{"formula": "a-Al0.54Si0.46O1.554N0.117", "xc": "ML-r²SCAN", "remark": "a learned potential made the glass", "formation energy [eV atom⁻¹]": -2.9}
{"formula": "a-As11Sb5Te59Se25", "xc": "ML-r2SCAN+D3", "remark": "a learned potential made the glass", "formation energy [eV atom⁻¹]": 0.1}
{"formula": "a-Si0.57Y0.36Al0.07O1.482N0.202", "xc": "ML-r²SCAN", "remark": "a learned potential made the glass", "formation energy [eV atom⁻¹]": -3.0}
{"formula": "amorphous Si69La31 oxynitride with 16% N", "xc": "ML-r²SCAN", "remark": "a learned potential made the glass", "formation energy [eV atom⁻¹]": -2.9}
{"formula": "amorphous 60.9SiO2-24.2Sc2O3-14.9CaO (mol%)", "xc": "ML-r²SCAN", "remark": "a learned potential made the glass", "formation energy [eV atom⁻¹]": -3.3}
{"formula": "a-Si23Se77", "xc": "ML-r2SCAN+D3", "remark": "a learned potential made the glass", "formation energy [eV atom⁻¹]": -0.2}
{"formula": "amorphous As84Ta16 oxynitride with 6% N", "xc": "ML-r²SCAN", "remark": "a learned potential made the glass", "formation energy [eV atom⁻¹]": -1.9}
{"formula": "amorphous Al96Sc4 oxynitride with 23% N", "xc": "ML-r²SCAN", "remark": "a learned potential made the glass", "formation energy [eV atom⁻¹]": -2.6}